Predictions of a model fitted to DFT for possibly hypothetical materials (not first-principles results).

crystal  symmetry  system  functional  remark  result
F-43m ZrCoBi(110) on P213 RuSi(110)  -  -  ML-r²SCAN+rVV10  this method failed a lab check  work of separation 3.6 J/m2
Na dissolved in Al at 750 K  -  -  ML-r²SCAN  -  segregation free energy at grain boundaries (ΔF_seg) -0.8 eV
FeRu4Ga3  I4/mmm  (101) surface  ML-r²SCAN  -  γ_surf 2.4 J/m2
film of hexagonal V₂AlC(0001) on cubic GaN(110)  -  -  ML-r²SCAN+rVV10  this method failed a lab check  work of separation 3.7 J/m2
(101) tetragonal GaSb₂Te surface  P4/mmm  -  ML-RPBE  -  ΔE_ads(OH) at the RPBE level 0.2 eV
In₀.₂₅Al₀.₇₅Sb/In₀.₅Al₀.₃₇₅Ga₀.₁₂₅As heterojunction, coherently strained to (001)-oriented InP  -  -  ML-HSE06 + SOC  this method failed a lab check  CBM of In₀.₅Al₀.₃₇₅Ga₀.₁₂₅As relative to In₀.₂₅Al₀.₇₅Sb -0.5 eV
amorphous Ti₆₄P₂₀Sc₁₆  -  -  ML-r²SCAN  a learned potential made the glass  ΔEf -0.5 eV/atom
(01-18) rhombohedral GaCo₄Si₄Mo₃ surface  R3m  -  ML-r²SCAN  -  work function φ 4.6 eV
Immm K2PtS2(011) on Cmcm TlI(010)  -  -  ML-r²SCAN+rVV10  this method failed a lab check  work of separation 0.4 J/m2
monoclinic C₇H₁₀F₆O₃  P2₁  -  ML-HSE  -  estimated bandgap energy 7.7 eV
ZrCo2Sn6B2  Cmmm  -  ML-r²SCAN  -  enthalpy of formation 0.0 eV/atom
cubic cadmium selenide  Im-3  -  ML-r²SCAN  -  high-frequency dielectric constant ε∞ (r2SCAN) 6.7
(310) cubic Li₃SeF surface  Pm-3m  -  an ML model of the study of adsorption in HSE06+D4 (starting from r²SCAN's structures)  -  E_ads of CO (HSE06+D4) -0.3 eV
Mg8HgCd3S12  P1  -  ML-r²SCAN  -  hole effective mass 1.9 m_0
Ca4Cr9Ga6Rh12  Immm  -  ML-r²SCAN  -  bulk modulus K 124 GPa
(001) monoclinic MgMn₂Pd₃ surface  P2/m  -  ML-r²SCAN  -  work function φ 4.0 eV
orthorhombic CsScO₂  Pbca  Cs vacancy (V_Cs) diffusion, ion charge: 3, path: the easiest  ML-r²SCAN on a learned potential's paths  -  migration energy ΔEm 0.6 eV
amorphous 70.9Al₂O₃–22.2SiO₂–6.8BaO (mol%)  -  -  ML-r²SCAN+rVV10  a learned potential made the glass  E 132 GPa
trigonal V₂Mn₅Co₂Al₃  P-3m1  -  ML-r²SCAN  -  enthalpy of formation -0.3 eV/atom
β-Al0.75In0.25GaO3/β-Al0.75In0.5Ga0.75O3 on β-Ga2O3(001)  -  -  an ML model of a dielectric-dependent hybrid + SOC  this method failed a lab check  CBM of β-Al₀.₇₅In₀.₅Ga₀.₇₅O₃ relative to β-Al₀.₇₅In₀.₂₅GaO₃ -0.4 eV
amorphous As37Zr13S50  -  -  ML-r²SCAN+rVV10  a learned potential made the glass  E 24 GPa
(100) cubic Zr₄Au₂B surface  Fd-3m  -  ML-r²SCAN  -  work function φ 3.8 eV
HfRh on InGaP2(001)  -  -  ML-r²SCAN with HSE06 band edges  this method failed a lab check  n-type barrier height 0.7 eV
Zn₀.₅Cd₀.₅S/In₀.₁₂₅Ga₀.₈₇₅As heterojunction, coherently strained to (001)-oriented AlAs₀.₈₁₂₅P₀.₁₈₇₅  -  -  ML-HSE06 + SOC  this method failed a lab check  VBM of Zn₀.₅Cd₀.₅S relative to In₀.₁₂₅Ga₀.₈₇₅As -1.6 eV
monoclinic Ca₄RhN  C2/c  -  ML-r²SCAN  -  electron-phonon resistivity at 300 K 35 μΩ·cm
cubic Cu₄GaS₈  F-43m  -  ML-r²SCAN  -  estimated bandgap energy 0.0 eV
amorphous Ge28As16S56  -  -  ML-r²SCAN+D3  a learned potential made the glass  formation energy E_f -0.2 eV/atom
Ia-3 Lu2O3(110) on P-3m1 MgO2H2(0001)  -  -  ML-r²SCAN+rVV10  this method failed a lab check  work of separation 1.1 J/m2
CsW2O6  Cmmm  -  ML-r²SCAN  -  estimated bandgap energy 0.0 eV
rhombohedral K₄UPu₃Te₈  R-3m  -  ML-r²SCAN+rVV10  -  plasma frequency 0.3 eV
CaB2S4  P21/c  -  ML-r²SCAN  -  high-frequency dielectric constant ε∞ (r2SCAN) 5.2
Cr2B  P21  -  ML-r²SCAN  -  intraband plasma energy at the r2SCAN level 1.9 eV